1. Pb3P4O13 in P1, 300 K: ML-DFT (r2SCAN) Γ_4ph as a percentage of Γ_total for heat-carrying phonons 24.8
2. U3Pu3Rb6Se8S4 in P2/m: ML-DFT (r2SCAN) predicted fundamental gap including spin–orbit effects 0.00 eV
3. potassium magnesium antimonide KMgSb in P4/nmm: ML-r²SCAN+rVV10 shifted to the HSE06 gap optical absorption edge at 10 μm⁻¹ (direct transitions only) 2.78 eV
4. Fm-3m K2Te(111) on P42/mnm TiO2(101): ML-r²SCAN+rVV10 interface dipole potential step ΔV -1.42 eV